Estimated by a model fitted to DFT

According to ML-estimated r2SCAN, vacancy-mediated Zn diffusion in SiC [P63mc] (4H, on Si's site, paired with a vacancy of Si, charge -2) has a hopping barrier for long-range diffusion of 3.6 eV.

At the ML-HSE06 level, Mn on Hf's site next to Ta on Hf's site in monoclinic HfO2 shows a binding energy (positive if they attract) (Mn_Hf(-2) + Ta_Hf(+1) → Mn_Hf–Ta_Hf(-1)) of 0.66 eV.